formula, symmetry, case, method, remark, result
tetragonal intermetallic TiNi2Cu(001) surface, "I4/mmm, tetragonal", -, ML-r²SCAN+rVV10, -, work function 4.7 eV
cubic ordered ZnSe0.25S0.75, "P-43m, cubic", -, ML-DD-r²SCANH with spin-orbit coupling, -, predicted band gap 3.5 eV
tetragonal intermetallic ScAgV, "P4/nmm, tetragonal", -, ML-r²SCAN, -, bulk modulus 89 GPa
"In0.0625Al0.9375As0.6875P0.3125/AlAsP (75% P), strained to Al0.9375Ga0.0625As (001)", -, -, ML-HSE06 + SOC, this method failed a lab check, electron barrier from the first layer into the second -0.3 eV
rhombohedral intermetallic Cu3TiNi8(0001) surface, "R3m, rhombohedral", -, an ML model of the study of adsorption in HSE06+D4 (starting from r²SCAN's structures), -, adsorption energy of H by HSE06+D4 -0.9 eV
Be3SbWN13, P-1, -, ML-r²SCAN+rVV10, -, bulk modulus 37 GPa
monoclinic yttrium oxide Y2O3, "C2/m, monoclinic", F replacing O, ML-r²SCAN with HSE06 band edges, further charges may be stable, transition level above valence band (0/-1) 5.4 eV
Nb2AlC/β-Ga2O3(100) contact, -, -, ML-r²SCAN with HSE06 band edges, this method failed a lab check, electron barrier 0.1 eV
Sr0.5Pb0.5Zr0.75Hf0.25O3/Ba0.5Pb0.5Hf0.75Ge0.25O3 on BiLuO3(001), -, -, an ML model of a dielectric-dependent hybrid + SOC, this method failed a lab check, hole barrier from the first layer into the second 0.4 eV
orthorhombic strontium silver oxide Sr2Ag2O3, "Pmmn, orthorhombic", -, ML-r²SCAN, -, shear modulus 24 GPa
a-SiNaPBaOx (Si:Na:P:Ba = 57:31:6:6), -, -, ML-r²SCAN+rVV10, a learned potential made the glass, Young's modulus 49 GPa
orthorhombic barium hafnium tin sulfide Ba11HfSn3S17, "Pmm2, orthorhombic", -, ML-r²SCAN+rVV10, -, mean electron mass 1.0 m_e
cubic cadmium telluride (110) on tetragonal silver gallium selenide (101), -, -, ML-r²SCAN+rVV10 with HSE06 band edges, -, valence offset (film less substrate) 0.2 eV
monoclinic sodium indium tungsten oxide NaInW2O8, "P2/c, monoclinic", H interstitial, ML-HSE06, further charges may be stable, transition level above valence band (+1/0) 3.9 eV
monoclinic intermetallic Ni3Sr, "C2/m, monoclinic", -, ML-HSE06, -, predicted band gap 0.0 eV
trigonal intermetallic Sc2Ac4ZnCo(01-12) surface, "P-3m1, trigonal", -, ML-r²SCAN, -, work function 2.8 eV
tetragonal Ag2CuS4Sb, "I-42m, tetragonal", "neutral S vacancy, μ_S at the S-rich limit", ML-r²SCAN+rVV10, -, defect formation energy 0.8 eV
tetragonal intermetallic Ni2Pd3Cu, "P4mm, tetragonal", -, ML-r²SCAN, -, predicted band gap 0.0 eV
"Al–W–Si amorphous alloy (85 at.% Al, 12 at.% W and 3 at.% Si)", -, -, ML-r²SCAN, a learned potential made the glass, formation energy 0.1 eV/atom
NbCr2/AlGaAs2(110) contact, -, -, ML-r²SCAN with HSE06 band edges, this method failed a lab check, electron barrier 0.7 eV
Zr-ended calcium zirconate (010) (orthorhombic perovskite structure) covered by cobalt(0001), -, -, ML-r²SCAN+rVV10 with HSE06 band edges, -, electron barrier 2.3 eV
crystalline IrTa on amorphous HfO2, -, -, ML-r²SCAN, a learned potential made the glass; this method failed a lab check, effective work function 4.2 eV
monoclinic CaO6PbSb2, "P21/m, monoclinic", -, ML-r²SCANh, without LO-TO splitting, top optical phonon 747 cm-1
rhombohedral ClMoO4Tm, "R-3, rhombohedral", "Cl antisite on the O site, in the growth limit that most favours this defect", ML-r²SCAN with HSE06 band edges, further charges may be stable, formation energy with Fermi level in mid gap 1.2 eV
"KTa0.25Nb0.75O3/Sr0.5Pb0.5HfO3, strained to SrZr0.75Sn0.25O3 (001)", -, -, an ML model of a dielectric-dependent hybrid + SOC, this method failed a lab check, hole barrier from the first layer into the second -0.6 eV
orthorhombic intermetallic Sr3Cu9Ru2, "Immm, orthorhombic", -, ML-r²SCAN, -, plasma frequency 3.1 eV
tungsten disilicide (101) (molybdenum disilicide structure) covered by magnesium(0001), -, -, ML-r²SCAN+rVV10, this method failed a lab check, work of separation 2.1 J/m²
CaPaMo2O8, I-4, -, ML-r²SCAN+U, -, predicted band gap 1.2 eV
a-AlTiSrOx (Al:Ti:Sr = 62:25:13), -, -, ML-r²SCAN, a learned potential made the glass, static dielectric constant 12
MgHgSe2, Pmn21, "Se on Mg's site, in the growth that favours it most", ML-r²SCAN+rVV10 with HSE06 band edges, further charges may be stable, formation energy with Fermi level in mid gap 1.3 eV
trigonal intermetallic Sc35Ir7Pd, "P312, trigonal", -, ML-r²SCAN, -, energy of formation -0.5 eV/atom
Ba2Ga14Fe7Mo7Ir3, I4/mmm, -, ML-r²SCAN, -, plasma frequency 2.1 eV